Machine-learning estimates, not calculations

With ML-r²SCAN+rVV10, we obtain for Nb3Au (111)/NdMg2 (111) a work per unit area to separate the interface into two free surfaces of 2.9 J/m².

With ML-r²SCAN+rVV10, we obtain for I-42d MgSiAs2(101) on F-43m GaSb(100) a work per unit area to separate the interface into two free surfaces of 1.2 J/m².

With ML-r²SCAN+rVV10, we obtain for HgF2 (111)/InN (10-10) a work per unit area to separate the interface into two free surfaces of 1.9 J/m².

With ML-r²SCAN+rVV10, we obtain for CrB4 (100)/NbAs (001) a work per unit area to separate the interface into two free surfaces of 5.3 J/m².

With ML-r²SCAN+rVV10, we obtain for monoclinic MoO2 (010)/AlB2-type YSi2 (10-10) a work per unit area to separate the interface into two free surfaces of 1.9 J/m².

With ML-r²SCAN+rVV10, we obtain for I4/mmm In(101) on Pm-3m AuZn(100) a work per unit area to separate the interface into two free surfaces of 1.7 J/m².

With ML-r²SCAN+rVV10, we obtain for SrO2 (001)/BaSrTi2O6 (110) [perovskite (100)] a work per unit area to separate the interface into two free surfaces of 0.6 J/m².

With ML-r²SCAN+rVV10, we obtain for P63/m Nb3Se4(11-20) on Pbcn W2C(101) a work per unit area to separate the interface into two free surfaces of 2.5 J/m².

Calculations on ZrPtGe (100)/Pd20Te7 (01-12) with ML-r²SCAN+rVV10 yield a work per unit area to separate the interface into two free surfaces of 3.8 J/m².

Calculations on LaZn (100)/BaSnF6 (10-10) with ML-r²SCAN+rVV10 (remark: this method failed a lab check: work of separation) yield a work per unit area to separate the interface into two free surfaces of 2.3 J/m².

With ML-r²SCAN+rVV10, we obtain for Ag (100)/RbSmS2 (10-14) (remark: this method failed a lab check: work of separation) a work per unit area to separate the interface into two free surfaces of 0.8 J/m².

Calculations on CuS (0001)/tetragonal GeO2 (110) with ML-r²SCAN+rVV10 (remark: this method failed a lab check: work of separation) yield a work per unit area to separate the interface into two free surfaces of 0.8 J/m².

Calculations on Ni (111)/Nb21S8 (100) with ML-r²SCAN+rVV10 yield a work per unit area to separate the interface into two free surfaces of 3.6 J/m².

With ML-r²SCAN+rVV10, we obtain for LiBr (110)/InGaN2 (100) [wurtzite (11-20)] a work per unit area to separate the interface into two free surfaces of 0.6 J/m².

Calculations on Nb3S4 (10-10)/WTe2 (001) with ML-r²SCAN+rVV10 yield a work per unit area to separate the interface into two free surfaces of 1 J/m².

With ML-r²SCAN+rVV10, we obtain for YPd3 (100)/CsPbCl3 (100) (remark: this method failed a lab check: work of separation) a work per unit area to separate the interface into two free surfaces of 1.5 J/m².

With ML-r²SCAN+rVV10, we obtain for Fe (100)/TaB2 (0001) a work per unit area to separate the interface into two free surfaces of 5 J/m².

Calculations on BaI2 (100)/Cs2S (100) with ML-r²SCAN+rVV10 yield a work per unit area to separate the interface into two free surfaces of 0.3 J/m².

With ML-r²SCAN+rVV10, we obtain for ScGe (001)/V3Sn (110) a work per unit area to separate the interface into two free surfaces of 3.4 J/m².

With ML-r²SCAN+rVV10, we obtain for Nb4AlC3 (0001)/β-W (100) a work per unit area to separate the interface into two free surfaces of 5.3 J/m².

With ML-r²SCAN+rVV10, we obtain for NiSi (001)/WN (0001) a work per unit area to separate the interface into two free surfaces of 5 J/m².

Calculations on V (110)/Sc3InN (100) with ML-r²SCAN+rVV10 yield a work per unit area to separate the interface into two free surfaces of 3.1 J/m².

Calculations on V3S (110)/ScF3 (110) with ML-r²SCAN+rVV10 (remark: this method failed a lab check: work of separation) yield a work per unit area to separate the interface into two free surfaces of 0.8 J/m².

With ML-r²SCAN+rVV10, we obtain for Pnma IrSi(011) on Fm-3m Al(100) a work per unit area to separate the interface into two free surfaces of 2.7 J/m².